Rough figures, taken from calculations and perturbed at random

Compound & Space group & System & Functional & Remark & Result \\
\hline
monoclinic HfO2 & P21/c & Ba on Hf's site next to interstitial H & approximate HSE06 & - & binding energy (positive if they attract) (Ba_Hf(-2) + H_i(+1) → Ba_Hf–H_i(-1)) 1.05 eV \\
aluminum nitride (AlN) & - & indium hopping between interstitial positions, charge state +1 & approximate r2SCAN & r2SCAN's barrier changed by +0.47 eV from the smaller supercell to the larger, so it may not be converged in the cell's size & migration barrier (within the (0 0 1) plane) 0.11 eV \\
gallium arsenide (GaAs) & - & boron-on-gallium substitution adjacent to antisite gallium on the arsenic sublattice & approximate HSE06 & B_Ga–Ga_As can rearrange into a lower defect & transition level above valence band (+1/0) 0.08 eV \\
hafnium zirconium oxide (HfZrO₄) & No. 7 & gallium-on-hafnium substitution adjacent to a nitrogen-on-oxygen substitution, long-range-ordered alloy & approximate HSE06 & - & transition level above valence band (+2/+1) 2.1 eV \\